Properties predicted by machine learning for known or invented materials (not first-principles results).

Calculations on the LiBeAsO4(102) surface [I-4, #82] (from the bulk band edges) with ML-r2SCAN meta-GGA yield an ionization potential of 8.56 eV.
With ML-HSE06 hybrid DFT, we obtain for the Ba4Sn2Te3As6(001) surface [P21/c, #14] (from the bulk band edges) an ionization potential of 4.40 eV.
Calculations on the Ca4Mg2O7(100) surface [Cmce, #64] (from the bulk band edges) with ML-HSE06 hybrid DFT yield an ionization potential of 4.76 eV.
Calculations on the Mg2Mn3O8(110) surface [C2/m, #12] (from the bulk band edges) with ML-r2SCAN+U yield an ionization potential of 7.23 eV.